Machine-learning estimates, not calculations

ML-estimated HSE06 run on InGaZnO4 in P2/m, Ga occupying one Zn site in the first coordination shell of a single Y atom replacing Zn, an ordered alloy finished: equilibrium binding energy at the valence band's top = -0.29 eV
ML-HSE06 run on diamond cubic Si, B_Si-Ga_Si pair finished: binding energy associated with B_Si(-1) + Ga_Si(-1) + h⁺ → B_Si–Ga_Si(-1) = -0.02 eV
surrogate HSE06 run on monoclinic ZrO2, P_O-H_i complex finished: binding energy at E_F = the conduction band's bottom = 0.09 eV
surrogate HSE06 run on hexagonal La2O3 in P-3m1, B on La's site next to interstitial O finished: fixed-charge binding energy for B_La(+1) + O_i(+2) → B_La–O_i(+3) = 0.32 eV
ML-predicted HSE06 run on cubic diamond (C), Pt_C substitutional defect adjacent to the Ge-on-C substitution finished: binding energy of the +2 complex = 0.29 eV
ML-predicted HSE06 run on B1 MgO, Br on the O site paired with an extra, interstitial Cu atom finished: Fermi-level-dependent binding energy at mid-gap = -0.06 eV
surrogate HSE06 run on polar orthorhombic HfO2, S at a site normally held by O next to a single H interstitial finished: binding energy of the +1 complex = 0.3 eV
estimated HSE06 run on α-quartz SiO2, Re at a site normally held by Si in the first coordination shell of the S-on-O substitution finished: fixed-charge binding energy (q = -1) = 1.14 eV
estimated HSE06 run on ZnTe in F-43m, Sc on Zn's site next to interstitial C finished: equilibrium binding energy at mid-gap = 0.59 eV
ML-HSE06 run on monoclinic Ga2O3, Br on O's site next to Te on O's site finished: binding energy (positive if they attract) (Br_O(+1) + Te_O(+2) → Br_O–Te_O(+3)) = -0.25 eV
estimated HSE06 run on wurtzite BeO, nearest-neighbor pair of a cobalt interstitial and oxygen substituting for beryllium finished: stabilization energy of the pair in O_Be(0) + Co_i(+1) → O_Be–Co_i(+1) = 2.91 eV
surrogate HSE06 run on diamond-cubic Ge in Fd-3m, Re on Ge's site next to S on Ge's site finished: binding energy for E_F pinned at mid-gap = 1.31 eV
ML-estimated HSE06 run on ZrSiO4 in I41/amd, interstitial H atom and the Sr-on-Zr substitution side by side finished: binding energy with pair and constituents neutral = 5.49 eV
ML-estimated HSE06 run on α-Al2O3, complex of the P-on-O substitution and substitutional C on the Al site at nearest-neighbour separation finished: fixed-charge binding energy (q = 0) = 4.01 eV
ML-estimated HSE06 run on wurtzite AlN in P63mc, Mg_Al-Se_N pair finished: pair binding energy (Mg_Al(0) + Se_N(+1) + h⁺ → Mg_Al–Se_N(+2)) = 1.42 eV
estimated HSE06 run on 4H-SiC, Be occupying one C site directly beside Cr on the C sublattice finished: binding energy at E_F = mid-gap = 1.9 eV
ML-estimated HSE06 run on wurtzite GaN in P63mc, 1NN complex of one Cl atom in place of a host N atom with a single H interstitial finished: binding energy for E_F pinned at the conduction band's bottom = 1.4 eV
ML-HSE06 run on zinc-blende InP, S-on-P substitution immediately neighbouring substitutional F on the P site finished: binding energy (positive if they attract) (F_P(+2) + S_P(+1) → F_P–S_P(+3)) = -0.4 eV
estimated HSE06 run on rutile SnO2, As substituting for O paired with an extra, interstitial Fe atom finished: pair binding energy at total charge +1 = 1.3 eV
surrogate HSE06 run on zinc-blende SiGe, nearest-neighbour configuration of one Be atom in place of a host Ge atom and S occupying one Ge site, an ordered alloy finished: binding energy in the neutral charge state = 2.59 eV
ML-HSE06 run on 2H-WSe2 in P63/mmc, Mg on W's site next to interstitial vanadium (V, which isn't a vacancy) finished: association energy for Mg(W)⁻³ + vanadium(i)⁺¹ ⇌ (Mg(W)-vanadium(i))⁻² (positive means attraction) = 2.01 eV
surrogate HSE06 run on Si2N2O in Cmc21, C substituting for N next to Ga replacing a N atom finished: association energy for C_N(0) + Ga_N(+1) → C_N–Ga_N(+1) = 1.18 eV
ML-estimated HSE06 run on Hf0.5Zr0.5O2 in hafnia's polar orthorhombic form, with Hf and Zr in alternate (001) planes, Ta substituting for Hf with Mn at a site normally held by Zr as its nearest neighbour finished: binding energy (positive if they attract) (Mn_Zr(-2) + Ta_Hf(0) → Mn_Zr–Ta_Hf(-2)) = 0.61 eV
ML-HSE06 run on bixbyite In2O3, first-neighbour pair formed by Si on the O sublattice and Ca substituting for In finished: binding energy of the +1 complex = 1.43 eV
estimated HSE06 run on bixbyite Y2O3, nickel interstitial beside an yttrium vacancy finished: binding energy of the +2 complex = 2.03 eV
surrogate HSE06 run on rutile GeO2 in P42/mnm, Ti substituting for Ge paired with interstitial Cl at nearest-neighbour distance finished: pair binding energy for a Fermi level at the valence band's top = 0.41 eV
estimated HSE06 run on fluorite CaF2, S_F-Ti_Ca complex finished: neutral binding energy = 3.52 eV
ML-predicted HSE06 run on β-Si3N4, Y_Si-V_Si complex finished: energy released by the reaction Y_Si(+1) + v_Si(0) → Y_Si–v_Si(+1) = 3.1 eV
ML-estimated HSE06 run on wurtzite ZnO, C_O-C_O pair finished: binding energy (positive if they attract) (C_O(+2) + C_O(+2) → C_O–C_O(+4)) = 2.75 eV
ML-predicted HSE06 run on zinc-blende GaAs, one Se atom in place of a host As atom immediately neighbouring an interstitial N atom finished: binding energy in the neutral charge state = 1.33 eV
ML-estimated HSE06 run on anatase (TiO2), Ga_O substitution paired with potassium at a titanium site finished: charge-neutral pair binding energy = 5.54 eV
surrogate HSE06 run on α-SnO, one C atom in place of a host O atom as a nearest neighbour of the Re-on-Sn substitution finished: neutral complex dissociation energy = 0.68 eV